Estimates, from a fitted model

For each compound: ML-estimated formation energy [eV/atom]; ML-estimated Debye temperature [K]; ML-estimated volume per atom [Å³/atom]; ML-estimated rigidity modulus [GPa]
HTcO4 = -1.28 262 12.9 11.9
rhodium tribromide (RhBr3) = -0.59 164 26 13.4
Ge2Pd = -0.34 257 17.0 35.1
RbPrF4 = -3.96 291 16.6 25.3
tetragonal ReLi4NO4 (#88) = -1.80 412 10.3 36.5
Cu8Hg3S11 = -0.24 239 19.2 22.7
Sm3Dy2Sb3P2 = -1.44 267 27 44.4
Mg0.34Zn0.66O = -2.23 474 11.9 46.7